Estimates only: a machine-learned model predicted what each named method would give, and no value below is a calculation or measurement. Some random noise has been added.

For reference, the estimated r2SCAN film-substrate work of separation (including relaxation, with the impurity remaining on the surface where it is more stable) for the Ag(001)/ZrO2(-111) (baddeleyite structure) interface with 5.6 atoms/nm² of Mg (remark: not checked against measurements) is 0.8 J/m2.
For the work of adhesion (energy per area to part the interface into relaxed surfaces, leaving the impurity where the energy is lower) for Pt(111) deposited over an amount of Cl equivalent to 0.20 ML on rutile-type RuO2(100) (remark: not checked against measurements), the estimated r2SCAN value is 0.5 J/m2.
For the relaxed work of separation of V(110) on NiSi2(110) (fluorite structure) with 4.9 atoms of N per square nanometre trapped beneath the film (remark: not checked against measurements), estimated r2SCAN yields about 2.51 J/m2.
Estimated interfacial work of separation (both surfaces relaxed, impurity retained by the one that binds it more strongly) for Sb(0001) deposited over H at a coverage of 1.62 ML on monazite-type LaPO4(010) (remark: not checked against measurements) (estimated r2SCAN): 0.0 J/m².
Q: What is the estimated r2SCAN+rVV10 work of separation for a film of In(101) on CoSi2(110) (fluorite structure) with N at 10.0 atoms per nm² at the interface (remark: this method has passed no lab check, and failed one on pairs that react)? A: 1.1 J/m2.
Entry for the Pb(111)/Ti-ended Ti2AlC(0001) (211 MAX structure) stack with C at a dose of 1.1e15 cm^-2 between the layers (remark: this method has passed no lab check, and failed one on pairs that react): estimated r2SCAN+rVV10 work of adhesion (energy per area to part the interface into relaxed surfaces, leaving the impurity where the energy is lower) = about 1.0 J/m2.
